Estimates for ideal, clean interfaces

When IrSi(011) (Pnma)/InSe(0001) (P63/mmc) is calculated with surrogate r²SCAN+rVV10 (remark: this method failed a lab check: work of separation), the work of interfacial separation is 0.52 J/m2.

When CdZnTe2(001) (P-4m2) [zincblende (100)]/CsGeI3(11-20) (R3m) is calculated with surrogate r²SCAN+rVV10, the work of interfacial separation is 0.19 J/m2.

When P-3m1 SiTe2(0001) on Pm-3m TmIn3(111) is calculated with surrogate r²SCAN+rVV10, the work of interfacial separation is 1.08 J/m2.

We ran surrogate r²SCAN+rVV10 on TaC(100) (Fm-3m)/GaN(100) (F-43m) (remark: this method failed a lab check: work of separation) and found that its work of interfacial separation is 3.46 J/m2.

When HfRu(111) (Pm-3m)/ScB2(10-11) (P6/mmm) is calculated with surrogate r²SCAN+rVV10, the work of interfacial separation is 3.73 J/m2.

We ran surrogate r²SCAN+rVV10 on Bi4Ge3O12(110) (I-43d)/K2S(110) (Fm-3m) and found that its work of interfacial separation is 1.22 J/m2.

When MoP(0001) (P-6m2)/SrAgP(0001) (P63/mmc) is calculated with surrogate r²SCAN+rVV10 (remark: this method failed a lab check: work of separation), the work of interfacial separation is 3.09 J/m2.

When In(101) on NaCl(110) (rock salt structure) is calculated with surrogate r²SCAN+rVV10 (remark: this method failed a lab check: a work of adhesion's change between two substrates), the work of separation (WoS) is 0.34 J/m2.

When Sc2O3(110) (Ia-3)/SrZn2As2(10-11) (P-3m1) is calculated with surrogate r²SCAN+rVV10, the work of interfacial separation is 1.03 J/m2.

When VIr3(110) (Pm-3m)/PtSe2(0001) (P-3m1) is calculated with surrogate r²SCAN+rVV10, the work of interfacial separation is 1.98 J/m2.

When AuSn4(010) (Ccce)/Ba2PbO4(001) (I4/mmm) is calculated with surrogate r²SCAN+rVV10 (remark: this method failed a lab check: work of separation), the work of interfacial separation is 0.83 J/m2.

We ran surrogate r²SCAN+rVV10 on P63/mmc Ti(10-10) on P-6m2 TaN(10-10) and found that its work of interfacial separation is 4.33 J/m2.